MgCoMn₃O₈ (No. 12)
functional: ML-r2SCAN+U shifted to the HSE06 gap
onset of direct absorption at 1 per μm: 3.01 eV

CsDyMgSe₃ (No. 63)
functional: ML-r2SCAN+rVV10 shifted to the HSE06 gap
onset of direct absorption at 1 per μm: 3.52 eV

BAu₄Zn₂ (No. 140)
functional: ML-DFT-r2SCAN
interband ε2 (0.5 eV): 65

Er₃Cu₄Ge₄ (No. 71)
functional: ML-DFT-r2SCAN
longitudinal sound speed: 4.81 km/s

Al₁₂Ru₆Bi (No. 204)
functional: ML-DFT-r2SCAN
cohesive energy with spin-orbit coupling: 4.73 eV/atom

KLi5Nb6O12 (R-3m)
functional: ML-r2SCAN+U
estimated least direct gap: 1.70 eV

MgCdHgSbAtCl2 (P21/c)
functional: ML-r2SCAN+rVV10
elastic constant (C44): 5.9 GPa

Sr₂Cu₄Ga₅ (No. 69)
functional: ML-DFT-r2SCAN
resistivity times mean free path along best axis: 15.8 ×10⁻¹⁶ Ω m²